Approximate values from a learned model for possibly hypothetical materials (not simulated directly).

ML-r2SCAN+rVV10 with HSE06 band edges gives a KNdS$_{2}$(0001) (R$\bar{3}$m)/scandium nitride (100) (Fm$\bar{3}$m) stack (remark: 4f levels left out) a band offset VBM(film) − VBM(substrate) of 0.55 eV.
ML-r²SCAN gives Mg3Se2S in Cc a high-frequency dielectric constant of 4.09.
ML-r²SCAN gives amorphous Ti41Ge38Y11Ta10 oxynitride with 20% N (remark: a learned potential made the glass) an estimated band gap E$_{g}$ including band-tail states of 2.51 eV.
ML-r²SCAN gives Ti$_{3}$O$_{2}$Nb$_{2}$ in Cmmm, no. 65 a bulk modulus K of 194 GPa.